Machine-learning estimates for possibly hypothetical materials

Compound	Symmetry	Method	Predicted band gap [eV]
H6N2PtS2	No. 72	ML-r2SCAN+rVV10	1.67
SrGaO	P-6m2	ML-r²SCAN	0.00
Cs2K3Ni6Pd9Tl25	No. 187	ML-r²SCAN	0.00
Zr4BN	P4122	ML-r²SCAN	0.00
Br3IMn2	No. 25	ML-r2SCAN+rVV10	2.40
PtY3Zn2	No. 164	ML-r²SCAN	0.00
NiSiSrZn	No. 12	ML-r²SCAN	0.00
AlO9Sb3	No. 188	ML-r²SCAN	2.18
La2N3V2	No. 12	ML-r²SCAN	0.00
GaH8N8RbSi3	No. 166	ML-r2SCAN+rVV10	3.92
F8H2K2Rh	No. 14	ML-r²SCAN	0.68
BiTi8	No. 148	ML-r²SCAN	0.00
C10H16Br4B6Pd	No. 2	ML-r2SCAN+rVV10	2.10
Sr2BeS3	Cc	ML-r2SCAN+rVV10	2.88
Sr2CaPt4Zn3	P-4m2	ML-r²SCAN	0.00
InNSnSr2	No. 11	ML-r2SCAN+rVV10	0.00